# Predictions of a model fitted to DFT for materials that may not exist

ML-r²SCAN+rVV10 run on Nd4PmY3Se8 (space group R-3m), neutral Pm vacancy, Pm-rich finished: formation energy = 1.30 eV
ML-r²SCAN run on Ni3CoZr4Ge4 (space group P-43m), neutral Co vacancy, Co-rich finished: formation energy = 1.01 eV
ML-r²SCAN run on AlRuMnV (space group F-43m), neutral Mn vacancy, Mn-rich finished: formation energy = 1.35 eV
ML-r²SCAN run on RuSb2 (ruthenium diantimonide) (space group Pnnm), neutral Ru vacancy, Ru-rich finished: formation energy = 2.29 eV
ML-r²SCAN run on AgTmKO2 (space group Pc), neutral K vacancy, K-rich finished: formation energy = 1.91 eV
ML-r²SCAN run on ZrLaN2 (space group R-3m), neutral N vacancy, N-rich finished: formation energy = 3.87 eV
ML-r²SCAN run on Nb5Ta10Rb9O42 (space group C2), neutral O vacancy, O-rich finished: formation energy = 4.67 eV
ML-r²SCAN run on RuLaMg2O6 (space group Pc), neutral O vacancy, O-rich finished: formation energy = 4.07 eV
ML-r²SCAN run on Al2TaTi3 (space group P4/m), neutral Ti vacancy, Ti-rich finished: formation energy = 2.36 eV
ML-r²SCAN run on Mn2NiPtN (space group P4/mmm), neutral N vacancy, N-rich finished: formation energy = 1.07 eV
ML-r²SCAN run on Au4Pd4La3 (space group Immm), neutral Au vacancy, Au-rich finished: formation energy = 1.07 eV
ML-r²SCAN+rVV10 run on Zn4P3 (space group R-3m), neutral Zn vacancy, Zn-rich finished: formation energy = 0.95 eV
ML-r²SCAN run on SnNbTiC (space group P-3m1), neutral Ti vacancy, Ti-rich finished: formation energy = 3.61 eV
ML-r²SCAN run on monoclinic zinc molybdate, neutral Mo vacancy, Mo-rich finished: formation energy = 12.78 eV
ML-r²SCAN run on NbZn6CuGePd2 (space group Pm), neutral Nb vacancy, Nb-rich finished: formation energy = 1.12 eV
ML-r²SCAN run on ordered HgSe0.8S0.2 (space group Immm), neutral Hg vacancy, Hg-rich finished: formation energy = 1.19 eV
ML-r²SCAN run on K2BaCr2O8 (space group R-3m), neutral O vacancy, O-rich finished: formation energy = 3.79 eV
ML-r²SCAN run on rock-salt erbium arsenide, neutral As vacancy, As-rich finished: formation energy = 3.82 eV
ML-r²SCAN run on Ru8Mo2V14C7N (space group P63/mmc), neutral vanadium vacancy, V-rich finished: formation energy = 2.69 eV
ML-r²SCAN run on Ca3PdN (space group Pm-3m), neutral Ca vacancy, Ca-rich finished: formation energy = 1.99 eV
ML-r²SCAN run on RuMoTi3 (space group Cmcm), neutral Mo vacancy, Mo-rich finished: formation energy = 2.53 eV
ML-r²SCAN+rVV10 run on LaS3 (space group P21/m), neutral S vacancy, S-rich finished: formation energy = 0.45 eV
ML-r²SCAN+rVV10 run on Cu7BiS2 (space group C2/m), neutral S vacancy, S-rich finished: formation energy = 2.21 eV
ML-r²SCAN+U run on Ruddlesden-Popper Ni3Nd4O10 (space group P21/c), neutral O vacancy, O-rich finished: formation energy = 2.22 eV